Output of a DFT surrogate for materials that may not exist (not simulated directly).

Task: estimate the ML-r2SCAN+rVV10 result for the (100) face of orthorhombic MnScGaS4 (Pnma) (from the bulk band edges).
Answer: ionisation energy 6.36 eV

Task: estimate the ML-r2SCAN with HSE06 band edges result for a vacancy on the Se sublattice in hexagonal AgRhSe2 (P6_3/mmc) (remark: further charges may be stable).
Answer: donor level (+/0) above E_v 0.46 eV

Task: estimate the ML-r2SCAN with HSE06 band edges result for a Se dopant on a N site in orthorhombic BeGeN2 (Pna2_1) (remark: further charges may be stable).
Answer: donor level (+/0) above E_v 4.03 eV

Task: estimate the ML model of a dielectric-dependent hybrid + SOC result for the interface of CaSnO3 with Ba0.5Sr0.5Zr0.25Ti0.75O3 on a (001) La0.5Y0.5ScO3 substrate (remark: this method failed a lab check).
Answer: VBO (CaSnO3 relative to Ba0.5Sr0.5Zr0.25Ti0.75O3) -0.86 eV

Task: estimate the ML-GGA-PBEsol result for orthorhombic ordered In1.5Ga3.5Te (Immm).
Answer: shear elastic modulus 14.1 GPa

Q: What does ML-r²SCAN give for orthorhombic Ca2TlTe2PS9 (Immm) (remark: without LO-TO splitting)?
A: The highest optical phonon frequency at Γ is 546 1/cm.

Q: What does ML-r²SCAN give for a-Si0.64Al0.33Y0.03O1.39N0.29 (remark: a learned potential made the glass)?
A: The E_form is -2.62 eV per atom.

Task: estimate the ML-r2SCAN with HSE06's shift result for a-Ge40Se37Te17Sb6 (remark: a learned potential made the glass; this method failed a lab check).
Answer: predicted E_Tauc 0.74 eV

Q: What does ML-r2SCAN+U give for h-MnYO3 (P6_3cm)?
A: The mean linear CTE at 300 K is 7.6 10⁻⁶/K.

Q: What does ML-r²SCAN give for the (10-12) surface of Pd2HfSn (P63/mmc)?
A: The vacuum work function is 4.14 eV.

Q: What does ML-r2SCAN+rVV10 give for amorphous Si33Al32Zr24Sr11 oxynitride with 44% N (remark: a learned potential made the glass)?
A: The E_form is -2.38 eV per atom.

Q: What does ML-r²SCAN give for the (001) face of monoclinic CuMnSe2 (C2/m)?
A: The vacuum work function is 5.40 eV.

Task: estimate the ML-HSE result for monoclinic Rb2Y2B2TeO10 (P2_1/c).
Answer: ε_s 9.6

Task: estimate the ML-HSE result for triclinic C11H14N4 (P-1).
Answer: predicted bandgap 4.03 eV

Q: What does ML-r²SCAN give for the (111) surface of Ba3Mn3Hg2As3 (P4/nmm)?
A: The vacuum work function is 2.92 eV.

Q: What does ML-r2SCAN and r2SCAN+rVV10 give for tetragonal CdIn4I6 (P4/mnc)?
A: The ε_s is 48.5.

Q: What does ML-r2SCAN+rVV10 with HSE06 band edges give for P4/mmm TiAl(110) on P31c Ge3N4(10-10) (remark: this method failed a lab check)?
A: The n-SBH is 1.25 eV.

Q: What does ML-r2SCAN+rVV10 give for CaF2(111) with a NbFeSb(110) overlayer (remark: this method failed a lab check)?
A: The ideal work of separation (W_sep) is 0.67 J/m2.

Task: estimate the ML-r2SCAN with HSE06 band edges result for a Ge dopant on a Si site in monoclinic Cu2CdSiTeSe3 (Cm) (growth conditions giving the lowest defect formation energy) (remark: further charges may be stable).
Answer: formation energy (E_F = E_g/2) 0.18 eV

Q: What does ML-HSE06 + SOC give for the interface of AlPSb (Sb content 56.25%) with AlAsSb (Sb content 62.5%) on a (110) InP substrate (remark: this method failed a lab check)?
A: The VBO (AlP0.4375Sb0.5625 relative to AlAs0.375Sb0.625) is -0.23 eV.

Task: estimate the ML-HSE result for a Fe dopant on an Al site in monoclinic AgCdAlTe3 (Cm) (remark: further charges may be stable).
Answer: acceptor level (0/−) above E_v 0.16 eV

Q: What does ML-r²SCAN give for monoclinic InLa7N8 (Pm)?
A: The ε_s is 47.8.

Q: What does ML-r²SCAN give for a-Te35Ge25Ga24Se16 (remark: a learned potential made the glass)?
A: The ε(0) is 18.8.

Task: estimate the ML-r²SCAN result for orthorhombic GaBS2 (Pna2_1).
Answer: shear elastic modulus 47.0 GPa